Q: What does ML-r²SCAN with HSE06 band edges give for Ti2N on CdSe(0001) (remark: this method failed a lab check)?
A: The n-type barrier height is -0.46 eV.

Q: What does ML-r²SCAN with HSE06 band edges give for HfNi2Si2 on Si(001) (remark: this method failed a lab check)?
A: The n-type barrier height is 0.51 eV.

Q: What does ML-r²SCAN with HSE06 band edges give for TaNi$_{2}$Ga on Si (111) (remark: this method failed a lab check)?
A: The n-type barrier height is 0.48 eV.

Task: estimate the ML-r²SCAN with HSE06 band edges result for Hf5Ge3 on CdTe(001) (remark: this method failed a lab check).
Answer: n-type barrier height 0.38 eV

Q: What does ML-r²SCAN with HSE06 band edges give for Gd$_{3}$Si$_{5}$ on 6H-SiC (0001) (remark: this method failed a lab check; 4f levels left out)?
A: The n-type barrier height is 0.77 eV.

Q: What does ML-r²SCAN with HSE06 band edges give for V$_{3}$Rh on CdSe (0001) (remark: this method failed a lab check)?
A: The n-type barrier height is -0.46 eV.

Task: estimate the ML-r²SCAN with HSE06 band edges result for TiZn$_{2}$ on GaN (10$\bar{1}$0) (remark: this method failed a lab check).
Answer: n-type barrier height 0.61 eV

Task: estimate the ML-r²SCAN with HSE06 band edges result for NbZn$_{3}$ on AlSb (001) (remark: this method failed a lab check).
Answer: n-type barrier height 1.04 eV